Estimates, from a fitted model

# ML-estimated mean atomic volume [Å³]; ML-estimated thermal conductivity [W m⁻¹ K⁻¹]; ML-estimated bulk modulus [GPa]
CsLiFeSi4O10, 14.35 1.87 63
Sc2CoIr5Si0.08B1.92, 13.12 11.1 253
Pb0.525Sr0.3Zr0.475Ti0.7O3, 12.87 1.42 110
Tl2Te4S3O14, 16.18 1.24 29.5
Cs2NaMnFeF8, 16.20 1.32 44.9
Cd5La3O, 24.3 4.49 62
Li2SrP2O7, 12.38 1.66 55
Mo3H16Sn3N2O12, 11.07 1.09 23.9
CdI38Mo3Se6, 40.2 0.57 10.5
Lu2Ru3Ge5, 16.75 3.84 149
Mo4Rh, 15.20 18.2 272
ScBRh0.01Ir2.99, 13.57 19.8 257
TeHg3S2Cl6, 27.3 0.354 18.3
C7H6AgN3O4S2, 11.75 1.66 13.9
NdLuO3, 14.19 2.43 159
Eu0.73Y0.27VO4, 13.79 4.30 125
La5O2Br9, 28.4 1.13 36.7
Zr3As4, 19.24 3.50 118
SrSO3 (space group P21/m, no. 11), 14.28 1.89 57
Sr3InTa2Pd9, 18.44 20.3 112
CaZnBr4O12, 15.10 1.26 29.6
Cr2Al2Si, 13.46 5.4 121
NaTaS2, 17.52 6.3 90
MnI3O10, 14.52 1.60 37.7
Zn4Mo2Ag2Ge4O15, 12.72 1.95 114
Cs14Fe4O13, 24.5 0.91 32.9
Ag2ZrF6, 13.67 0.88 54
BaC4H4O4S, 11.71 1.56 22.9
Ag2MgO8Si2Zn2, 13.02 1.63 103
Ni5AgSb3, 15.57 23.2 130
K2MgFeC6O6, 13.95 2.89 57
MoH4IClO6, 13.24 1.19 22.4